Machine-learned estimates follow: all values approximate what the named method would give, and none is a calculation or measurement. Some random noise has been added.

Method: estimated HSE06; property: interstitial detachment energy (cost of moving the added interstitial far from the cluster, all species neutral); structure: an extra Ta atom between lattice sites held at a dopant-vacancy complex of composition As2V in germanium; value: 3.04 eV.
With the estimated HSE06 functional, the binding energy (separated minus paired, all defects neutral) for an interstitial Fe atom adjacent to S at a site normally held by C in 4H-SiC works out to 1.20 eV.
Using estimated r2SCAN+rVV10, we find that the relaxed adhesion energy (work per area to split the interface, minimized over which surface keeps the impurity) for the Pd(111)/tungsten carbide-type MoC(10-10) interface after the addition of an amount of C equivalent to 0.50 ML (remark: this method has passed no lab check, and failed one on pairs that react) is about 3.56 J/m².
The table lists the estimated HSE06 pairwise binding energy for a complex of Zn on the Si sublattice and an interstitial Li atom at nearest-neighbour separation in SiGe (remark: all defects neutral) as 1.8 eV.
For a defect pair in WS2 (P63/mmc) with substitutional Be on the W site next to Cl occupying one S site, we find the estimated HSE06 binding energy (neutral pair relative to its separate neutral parts, positive if bound) to be about 1.9 eV.
The estimated r2SCAN segregation energy for Te on the Si sublattice at the Si(110) face beneath a layer of Ti (hcp) (remark: an idealized interface) is -2.3 eV.
Note on C on the Ge sublattice paired with the Cr-on-Si substitution at nearest-neighbour distance in SiGe (F-43m) (remark: all defects neutral): binding energy with estimated HSE06 is 1.4 eV.
According to estimated HSE06, the binding energy for Ag occupying one W site with an interstitial N atom as its nearest neighbour in WS2 (P63/mmc) (remark: all defects neutral) equals 0.49 eV.
Q: What is the estimated r2SCAN dopant segregation energy (positive if the dopant prefers the semiconductor interior to every interface site) for a substitutional Al atom sitting between the Na (bcc) film and the Si(110) surface (remark: an idealized interface)? A: -0.7 eV.
Modelling a complex of interstitial Na and the S monovacancy at nearest-neighbour separation in bulk 2H-WS2 with estimated HSE06, one finds that the binding energy (cost of moving the two defects far apart, all species neutral) is 1.9 eV.
Next is Au(001) bonded to rutile-type IrO2(110) with 6.3 F atoms per square nanometre in between (remark: not checked against measurements), where estimated r2SCAN puts the work of separation after relaxation at about 1.26 J/m2.
The estimated HSE06 prediction for the pair stabilization energy (energy saved by combining two neutral defects into a neutral complex) of the C-on-Se substitution next to Zr at an interstitial site in bulk 2H-WSe2 is about 3.2 eV.
Estimated HSE06 | substitutional Sb on the As site in the first coordination shell of substitutional Br on the As site in zinc-blende AlAs | neutral-pair binding energy (positive when the pair is more stable than its separate neutral parts) | 0.4 eV
The estimated r2SCAN result for the interfacial dopant segregation energy of a substitutional Sb atom in the interfacial region of Cd/Si(111) (remark: an idealized interface) is about -1.2 eV.
The estimated r2SCAN+rVV10 data give the work of separation for an overlayer of Pd(001) on HfO2(111) (baddeleyite structure) with 5.1e14 Si atoms per square centimetre at the buried interface (remark: this method failed a lab check: a work of adhesion's change between two substrates) as 0.74 J/m2.
What does estimated r2SCAN+rVV10 give for the relaxed adhesion energy (work per area to split the interface, minimized over which surface keeps the impurity) of the Zn(0001)/HfSi(111) (FeB structure) interface after the addition of a sheet density of 9.3e14 B atoms per cm² (remark: this method has passed no lab check, and failed one on pairs that react)? 1.8 J/m².
